Values estimated by a neural network for real and hypothetical materials:

RuCaSrH<sub>6</sub> in F-43m; ML-r²SCAN, quasi-harmonic to first order; mean linear thermal expansion coefficient at room temperature from r2SCAN: 16.8 ppm/°C
Pt<sub>3</sub>Fe<sub>13</sub> in Pm-3m; ML-r²SCAN, quasi-harmonic to first order; mean linear thermal expansion coefficient at room temperature from r2SCAN: 10.6 ppm/°C
Cu<sub>4</sub>Ta<sub>3</sub> in Immm; ML-r²SCAN; orientation-averaged linear expansion coefficient α(300 K): 9.1 ppm/°C
Os<sub>2</sub>Al<sub>2</sub>Li<sub>7</sub>NaO<sub>12</sub> in C2; ML-r²SCAN, quasi-harmonic to first order; mean linear thermal expansion coefficient at room temperature from r2SCAN: 15.4 ppm/°C
AgB<sub>4</sub> in R-3; ML-r²SCAN+rVV10, quasi-harmonic to first order; mean linear thermal expansion coefficient at room temperature from r2SCAN: 6.5 ppm/°C
La<sub>3</sub>Ge<sub>6</sub>N<sub>11</sub> in P4bm; ML-r²SCAN, quasi-harmonic to first order; mean linear thermal expansion coefficient at room temperature from r2SCAN: 4.4 ppm/°C
Al<sub>2</sub>GeO<sub>5</sub> in I4<sub>1</sub>/amd; ML-r²SCAN; orientation-averaged linear expansion coefficient α(300 K): 5.1 ppm/°C
MgCaNH in Pmmn; ML-r²SCAN; orientation-averaged linear expansion coefficient α(300 K): 13.5 ppm/°C
Al<sub>3</sub>FeLa in Pm-3m; ML-r²SCAN; orientation-averaged linear expansion coefficient α(300 K): 9.5 ppm/°C
Pt<sub>24</sub>PaZr<sub>2</sub> in I4/mmm; ML-r²SCAN; orientation-averaged linear expansion coefficient α(300 K): 8.6 ppm/°C
Hf<sub>48</sub>Mg<sub>15</sub>GeN<sub>16</sub> in Fmm2; ML-r²SCAN, quasi-harmonic to first order; mean linear thermal expansion coefficient at room temperature from r2SCAN: 7.5 ppm/°C
Fe6Ga2C in Fm-3m; ML-r²SCAN, quasi-harmonic to first order; mean linear thermal expansion coefficient at room temperature from r2SCAN: 12.7 ppm/°C
Sn<sub>4</sub>Cd<sub>4</sub>Te<sub>3</sub>Se<sub>2</sub>S<sub>3</sub> in Imma; ML-r²SCAN; orientation-averaged linear expansion coefficient α(300 K): 16.1 ppm/°C
BaHf(BS3)2 in R-3c; ML-r²SCAN; orientation-averaged linear expansion coefficient α(300 K): 9.2 ppm/°C
Ga4SbAsP2 in Pma2; ML-r²SCAN+rVV10; orientation-averaged linear expansion coefficient α(300 K): 6.1 ppm/°C
Sr2PtRhO6 in C2; ML-r²SCAN, quasi-harmonic to first order; mean linear thermal expansion coefficient at room temperature from r2SCAN: 7.9 ppm/°C
GaIrGe in R-3m; ML-r²SCAN, quasi-harmonic to first order; mean linear thermal expansion coefficient at room temperature from r2SCAN: 10.9 ppm/°C
Y3Zn9Si2 in Immm; ML-r²SCAN, quasi-harmonic to first order; mean linear thermal expansion coefficient at room temperature from r2SCAN: 16.3 ppm/°C
Co<sub>3</sub>FeGe<sub>2</sub> in I4<sub>1</sub>/a; ML-r²SCAN, quasi-harmonic to first order; mean linear thermal expansion coefficient at room temperature from r2SCAN: 13.0 ppm/°C
Cr<sub>2</sub>Al<sub>44</sub>MgThSi<sub>16</sub> in P2<sub>1</sub>/m; ML-r²SCAN, quasi-harmonic to first order; mean linear thermal expansion coefficient at room temperature from r2SCAN: 13.6 ppm/°C
Pd<sub>2</sub>Te<sub>3</sub> in P-3m1; ML-r²SCAN; orientation-averaged linear expansion coefficient α(300 K): 14.4 ppm/°C
V<sub>2</sub>TiC<sub>3</sub> in C2/m; ML-r²SCAN, quasi-harmonic to first order; mean linear thermal expansion coefficient at room temperature from r2SCAN: 7.0 ppm/°C
VTi<sub>3</sub>C<sub>4</sub> in R-3m; ML-r²SCAN; orientation-averaged linear expansion coefficient α(300 K): 6.7 ppm/°C
AlCu<sub>2</sub>Ni<sub>5</sub> in I4/mmm; ML-r²SCAN, quasi-harmonic to first order; mean linear thermal expansion coefficient at room temperature from r2SCAN: 11.8 ppm/°C
Sc<sub>4</sub>C<sub>2</sub>AsS in P-6m2; ML-r²SCAN+rVV10, quasi-harmonic to first order; mean linear thermal expansion coefficient at room temperature from r2SCAN: 9.2 ppm/°C
C<sub>10</sub>H<sub>8</sub>N<sub>6</sub>O<sub>7</sub> in Pc; ML-r²SCAN, quasi-harmonic to first order; mean linear thermal expansion coefficient at room temperature from r2SCAN: 21.5 ppm/°C
La<sub>3</sub>Ca<sub>2</sub> in Pmm2; ML-r²SCAN; orientation-averaged linear expansion coefficient α(300 K): 14.5 ppm/°C
AlTa<sub>2</sub>Mg<sub>3</sub>Sb<sub>2</sub>C in R3; ML-r²SCAN+rVV10, quasi-harmonic to first order; mean linear thermal expansion coefficient at room temperature from r2SCAN: 9.7 ppm/°C
ordered SnTe<sub>0.5</sub>Se<sub>0.5</sub> in Pm; ML-r²SCAN+rVV10; orientation-averaged linear expansion coefficient α(300 K): 13.4 ppm/°C
NiSi<sub>4</sub>P<sub>3</sub> in R3m; ML-r²SCAN; orientation-averaged linear expansion coefficient α(300 K): 5.5 ppm/°C
ordered HgS<sub>0.5</sub>Se<sub>0.5</sub> in I-42d; ML-r²SCAN+rVV10; orientation-averaged linear expansion coefficient α(300 K): 4.5 ppm/°C
Lu2Hf2O7 in Fd-3m; ML-r²SCAN; orientation-averaged linear expansion coefficient α(300 K): 11.3 ppm/°C